Estimates, from a fitted model

compound | ML-estimated linear thermal expansion coefficient [ppm/°C]
Tl0.9Cs0.1Br is 35.0
MoC is 4.9
CHRu3 is 8.0
Zr2BSe is 8.2
Gd0.95Yb0.05 is 13.1
Cd3SO6 is 10.2
CI0.2Cl0.8 is 34.1
Bi3YCa4O10 is 11.2
Nb0.85Zr0.15Al3 [Pm-3m] is 11.3
Nb2Lu4O11 is 8.3
Zr4TaC5 is 7.3
Tl2TeS4 is 21.6
AlLiSi3O8 is 6.4
Mg3Si2 is 13.7
Sc0.7Yb0.3BO3 is 4.6
ReCsH2I6O is 29.6